Estimated by a model fitted to DFT

| crystal | system | method | remark | (-1/0) level relative to the valence band maximum [eV] |
|---|---|---|---|---|
| hafnon (HfSiO₄) | La_Hf–Clᵢ pair | ML-predicted hybrid DFT (HSE06) | shallow levels aren't counted | 3.66 |